A fitted model's guesses for possibly hypothetical materials (not first-principles results)

With ML-r2SCAN, we obtain for Ca2CdPN [R-3m] a F$_{vib}$(50 K) of 40 meV atom⁻¹. With ML-r2SCAN, we obtain for BiSbI$_{2}$F$_{4}$ [P3m1] a F$_{vib}$(50 K) of 29 meV atom⁻¹. With ML-r2SCAN, we obtain for BaSr7Zn2Si21Ni7 [I4mm] a F$_{vib}$(50 K) of 39 meV atom⁻¹. Calculations on CeZn$_{2}$In [Fm$\bar{3}$m] with ML-r2SCAN yield a F$_{vib}$(50 K) of 18 meV atom⁻¹.